Estimated by a model fitted to DFT

surrogate HSE run on monoclinic hafnium dioxide, complex of a copper interstitial and a cadmium atom occupying a hafnium lattice site (remark: shallow levels aren't counted) finished: (+1/0) donor level below the conduction band = 4.57 eV
ML-predicted HSE run on wurtzite zinc monoxide, complex of a chromium interstitial and a phosphorus atom occupying a zinc lattice site (remark: shallow levels aren't counted) finished: (+4/+3) transition level below the conduction band = 1.75 eV
estimated HSE run on monoclinic zirconium oxide, complex of a selenium atom occupying an oxygen lattice site and an iodine atom occupying an oxygen lattice site (remark: shallow levels aren't counted) finished: (+5/+3) transition level below the conduction band = 4.46 eV
ML-predicted HSE run on beta-trisilicon tetranitride, complex of a zirconium atom occupying a silicon lattice site and a germanium atom occupying a silicon lattice site (remark: shallow levels aren't counted) finished: (0/-2) transition level below the conduction band = 1.39 eV
ML-predicted HSE run on cubic Y2O3 (space group Ia-3), Al on Y's site next to W on Y's site (remark: shallow levels aren't counted) finished: (+1/0) donor level below the conduction band = 1.18 eV
surrogate HSE run on cubic MgO (magnesium monoxide) (space group No. 225), complex of a hydrogen interstitial and a tin atom occupying a magnesium lattice site (remark: shallow levels aren't counted) finished: (+3/+1) transition level below the conduction band = 3.12 eV
ML-HSE run on monoclinic InGaZnO₄ (indium gallium zinc oxide) (space group No. 10), complex of a fluorine interstitial and a boron atom occupying a zinc lattice site, compositionally ordered alloy (remark: shallow levels aren't counted) finished: (+2/+1) double donor level below the conduction band = 2.87 eV
ML-estimated HSE run on wurtzite gallium mononitride, complex of a chromium interstitial and a calcium atom occupying a gallium lattice site (remark: shallow levels aren't counted) finished: (+1/0) donor level below the conduction band = 0.95 eV